Formula; Theory; Remark; Result
amorphous Hf₀.₅₄Al₀.₂₉Y₀.₁₇OxNy (N/(N+O) = 0.65); ML-r²SCAN+rVV10; a learned potential made the glass; Young's modulus 155 GPa
amorphous Si63Ba20B17 oxynitride with 19% N; ML-r²SCAN+rVV10; a learned potential made the glass; density 3.2 g/cm³